Machine-learning estimates, not calculations

crystal & functional & remark & result \\
\hline
orthorhombic Sr$_2$SnS$_4$(010)/tetragonal AlInP$_2$(100) [zincblende (110)] junction & surrogate r²SCAN+rVV10 & - & ideal work of separation (W$_{sep}$) 0.81 J/m2 \\
Pm-3m YMg(100) on P63/mmc Ru(10-10) & surrogate r²SCAN+rVV10 & - & ideal work of separation (W$_{sep}$) 3.81 J/m2 \\
orthorhombic Ag$_3$Sn(001)/tetragonal NbPd$_3$(001) junction & surrogate r²SCAN+rVV10 & - & ideal work of separation (W$_{sep}$) 2.93 J/m2 \\
face-centered cubic Pt(100)/cubic CsH(100) junction & surrogate r²SCAN+rVV10 & this method failed a lab check: work of separation & ideal work of separation (W$_{sep}$) 1.96 J/m2 \\
Pt$_3$Sn(111) in contact with Co2Si-structured Ni$_2$Si(101) & surrogate r²SCAN+rVV10 & this method has passed no lab check, and failed one on pairs that react & separation work 3.36 J/m2 \\
monoclinic MoTe$_2$(001)/tetragonal K$_2$UO$_4$(001) junction & surrogate r²SCAN+rVV10 & this method failed a lab check: work of separation & ideal work of separation (W$_{sep}$) 0.3 J/m2 \\
Fm-3m Au(110) on P-3m1 Ge2As2Te5(0001) & surrogate r²SCAN+rVV10 & this method failed a lab check: work of separation & ideal work of separation (W$_{sep}$) 1.09 J/m2 \\